Learned estimates of DFT results for materials that may not exist (not first-principles results):

ζ-Fe2N-type V2C (110) surface | ML-DFT-LDA | work function: 3.7 eV
a-GaSiTeSe (atomic ratio Ga:Si:Te:Se = 7:23:31:39) | ML-HSE06 hybrid DFT (remark: a learned potential made the glass) | predicted gap without tail states: 2.0 eV
K2Ga2Se3S (110) surface (C2) | ML-r²SCAN+rVV10 | surface energy: 0.4 J/m2
BiGa3O6 (P1), gallium-site manganese | an ML model of the study of a defect (r²SCAN, against HSE06's band edges) (remark: further charges may be stable) | defect's formation energy in mid-gap, under the growth that favours it: 0.5 eV
PrPSe4 (I41/acd), at 300 K | ML-r2SCAN meta-GGA | isotopically pure lattice thermal conductivity: 1.1 W/(m K)
Y3ScC3 (Cmcm) | ML-r2SCAN meta-GGA | resistivity at 300 K: 96 μΩ cm
InTaO4 (010)–Ni (001) interface | ML-r²SCAN+rVV10 with HSE06 band edges | electron barrier: 1.8 eV
BiSiTe3 (R-3) | ML-r²SCAN+D4 | shear modulus: 13 GPa